Surrogate-model predictions

formula  method  remark  work of separation [J/m²]
Fm-3m Au(110) with a R-3m PtTe(0001) overlayer  ML-estimated r2SCAN+rVV10  -  1.27
P2_1/c HfO2(10-1) with a P6_3/mmc Ho(10-11) overlayer  ML-estimated r2SCAN+rVV10  this method failed a lab check: work of separation  2.13
Fm-3m LaS(100) with a Pm-3m Ti3AlC(100) overlayer  ML-estimated r2SCAN+rVV10  -  2.1
Cmm2 V2MoO8(010) on R3m InSe(0001)  ML-estimated r2SCAN+rVV10  -  0.27
R-3m RbHoO2(0001) on I41/amd ZrSiO4(100)  ML-estimated r2SCAN+rVV10  -  0.44
P4/mmm MnPd(001) with an Im-3m Cs(100) overlayer  ML-estimated r2SCAN+rVV10  -  1.14
Cmce Ga(001) on P6/mmm SrAg5(0001)  ML-estimated r2SCAN+rVV10  -  1.68
P6_3/mmc Hf2S(0001) with a Fm-3m ErAs(100) overlayer  ML-estimated r2SCAN+rVV10  -  2.56
Im-3m Ta(110) with an I4/mcm Ta2Ni(101) overlayer  ML-estimated r2SCAN+rVV10  -  4.77
Fm-3m Th(100) with a Pbcn W2C(101) overlayer  ML-estimated r2SCAN+rVV10  -  3.94
Fm-3m Pb(111) with a Fd-3m ZrMo2(110) overlayer  ML-estimated r2SCAN+rVV10  -  2.55
In(101) on a Ta2O5(100) (B-type pentoxide structure) substrate  ML-estimated r2SCAN+rVV10  this method failed a lab check: a work of adhesion's change between two substrates  0.54